Estimated by a model fitted to DFT

We ran estimated HSE on substitutional La on the Si site paired with Si on the N site in β-Si3N4 (remark: shallow levels aren't counted) and found that its (4+/3+) CTL below the CBM is 4.83 eV.
When substitutional Se on the As site paired with a Ni interstitial defect in zinc-blende BAs is calculated with ML-HSE, the E_bind ((Se_As-Ni_i) (q = -1) from Se_As (q = -1) + Ni_i (q = 0), positive = bound) is 0.28 eV.
We ran ML-predicted HSE on substitutional Sc on the Si site paired with a Mn interstitial defect in Si2N2O in #36 (remark: shallow levels aren't counted) and found that its (1-/2-) CTL above the VBM is 6.23 eV.
When interstitial P (P_i) diffusion in polar orthorhombic HfO2 in #29 (charge state +1) is calculated with ML-predicted HSE, the migration barrier is 1.19 eV.
When Sc on C's site next to vanadium (V, which isn't a vacancy) on Si's site in 4H-SiC in P63mc is calculated with surrogate HSE (remark: shallow levels aren't counted), the (2+/1+) CTL above the VBM is 0.59 eV.
When substitutional As paired with a Na interstitial defect in diamond cubic Si is calculated with estimated HSE, the E_bind (E_F at the CBM, positive = bound) is 0.09 eV.
When interstitial K (K_i) diffusion in fluorite-type CaF2 in #225 (charge state +1) is calculated with estimated HSE, the migration barrier is 2.02 eV.
We ran surrogate HSE on Mo on Al's site next to Si on Al's site in α-Al2O3 in R-3c and found that its E_bind (E_F at the VBM, positive = bound) is -1.19 eV.
When substitutional Ba on the Ti site paired with substitutional Hf on the Ti site in anatase (TiO2) is calculated with estimated HSE, the E_bind ((Ba_Ti-Hf_Ti) (q = -2) from Ba_Ti (q = -2) + Hf_Ti (q = 0), positive = bound) is -0.06 eV.
We ran ML-predicted HSE on substitutional Fe on the Zr site paired with substitutional Zn on the Hf site in ordered Hf0.5Zr0.5O2 in #7 (ordered alloy phase) and found that its E_bind ((Fe_Zr-Zn_Hf) (q = -3) from Fe_Zr (q = -1) + Zn_Hf (q = -2), positive = bound) is -0.1 eV.
When substitutional Ge on the Ga site paired with substitutional P on the O site in beta-Ga2O3 is calculated with ML-HSE (remark: shallow levels aren't counted), the (2+/0) CTL above the VBM is 2.06 eV.
We ran estimated HSE on substitutional Mn on the Ga site paired with substitutional P on the Ga site in α-GaN and found that its E_bind (E_F at the VBM, positive = bound) is -1.01 eV.
We ran ML-HSE on substitutional Ti on the Mo site paired with substitutional Zr on the Mo site in molybdenite (MoS2) in #194 and found that its E_bind ((Ti_Mo-Zr_Mo) (q = -3) from Ti_Mo (q = -1) + Zr_Mo (q = -2), positive = bound) is -0.74 eV.
When substitutional B on the Zr site paired with substitutional Ge on the Zr site in m-ZrO2 is calculated with estimated HSE (remark: shallow levels aren't counted), the (1-/3-) CTL above the VBM is 3.82 eV.
When interstitial Ru (Ru_i) diffusion in rhombohedral TaLiO3 in #161 (charge state +2) is calculated with ML-r²SCAN, the migration barrier is 2.36 eV.
We ran ML-predicted r²SCAN on In migration by the interstitial mechanism in ZnTe in F-43m (zinc-blende, charge +1) and found that its migration barrier is 1.02 eV.
We ran ML-estimated HSE on C on Zr's site next to Ga on Zr's site in ZrSiO4 in I41/amd (remark: shallow levels aren't counted) and found that its (1+/0) CTL above the VBM is 0.68 eV.
We ran ML-HSE on C on Si's site next to P on O's site in alpha-quartz SiO2 in P3221 (remark: shallow levels aren't counted) and found that its (3+/2+) CTL above the VBM is 0.74 eV.
When substitutional La on the Al site paired with the N self-interstitial in w-AlN is calculated with surrogate HSE (remark: shallow levels aren't counted), the (1-/3-) CTL above the VBM is 4.85 eV.
We ran ML-predicted HSE on substitutional C on the S site paired with a Zn vacancy defect in zinc-blende ZnS (remark: shallow levels aren't counted) and found that its (2+/1+) CTL above the VBM is 0.76 eV.
We ran surrogate HSE on substitutional C on the O site paired with substitutional P on the Al site in rhombohedral AlLaO3 and found that its E_bind (neutral pair from neutral constituents, positive = bound) is 4.57 eV.
We ran ML-estimated HSE on substitutional Na on the In site paired with substitutional W on the In site in bixbyite In2O3 and found that its E_bind (E_F at midgap, positive = bound) is 2.49 eV.
We ran surrogate HSE on substitutional As on the N site paired with substitutional Y on the B site in hexagonal BN (remark: shallow levels aren't counted) and found that its (1+/0) CTL above the VBM is 2.04 eV.
We ran ML-estimated HSE on substitutional O on the As site paired with a Cu interstitial defect in zinc-blende GaAs in #216 and found that its E_bind (neutral pair from neutral constituents, positive = bound) is 1.51 eV.